HfSiS(001)/CdSiAs2(110) interface
functional: ML-r²SCAN+rVV10 with HSE06 band edges
remark: this method failed a lab check
electron Schottky barrier: 0.81 eV

Nb5B6(010)/Sr3Ti2O7(001) interface
functional: ML-r²SCAN+rVV10 with HSE06 band edges
remark: this method failed a lab check
electron Schottky barrier: -0.02 eV

AcInO3 [Pm-3m], (100) surface
functional: ML-r²SCAN
specific surface energy: 1.09 J/m²

amorphous Zr0.46Al0.36Hf0.14Lu0.04OxNy (N/(N+O) = 0.26)
functional: ML-r²SCAN+rVV10
remark: a learned potential made the glass
ρ: 5.70 g/cm³